Within ML-r2SCAN shifted to the HSE06 gap, Mg3In6Si2C2N8 (P-1) is found to have a lowest photon energy with direct absorption coefficient α_dir ≥ 10 μm⁻¹ of 2.84 eV.
SrNi₂Al₁₀ (Cmcm) was studied in ML-r²SCAN, where its abs. cross section per particle volume (small sphere in water, 700–1350 nm) equals 2.79 μm²/μm³.
Within ML-r²SCAN, BaNdAgO₂(SiO₃) (P2₁) is found to have a lattice vibrational free energy at 100 K of 58.9 meV per atom.
ordered Cd₀.₅Zn₀.₅Se (P4̄m2) was studied in ML-r²SCAN, where its lattice vibrational free energy at 600 K equals -197 meV per atom.